A fitted model's guesses for materials that may not exist (not calculations)

CaY2Se2S2 (Pnma, No. 62), temp. 300 K
functional: ML-r²SCAN+rVV10
lattice thermal conductivity without isotope scattering: 2.92 W/mK

BaBiSbTe (R3m, No. 160), Sb monovacancy (VSb)
functional: ML-HSE
remark: further charges may be stable
acceptor level (−1/0) above E_v: 0.28 eV

TiMo2Se2S4 (Pmmm, No. 47)
functional: ML-GW (G0W0@r²SCAN)
estimated band-gap energy: 0.62 eV

TiO2–La2O3 glass (71.8 mol% TiO2, 28.2 mol% La2O3)
functional: ML-r²SCAN with HSE06's shift
remark: a learned potential made the glass; this method failed a lab check
estimated optical band gap E_g from the Tauc plot: 4.45 eV

Ni3W on amorphous ZrO2 with 7 O/nm² between them
functional: ML-r²SCAN
remark: a learned potential made the glass
unrelaxed work of adhesion: 2.76 J/m^2

amorphous Ti45Si31Ta24
functional: ML-r²SCAN
remark: a learned potential made the glass; the modulus is about 15% above a fully relaxed glass's
Young's modulus E: 161 GPa

Ge4F10N2 (P-1)
functional: ML-r²SCAN+rVV10
effective mass of a hole (m*_h): 5.6 mₑ

Zr3Ir2Pt (P4/mmm), (101) surface
functional: ML-r²SCAN
work function Φ: 3.73 eV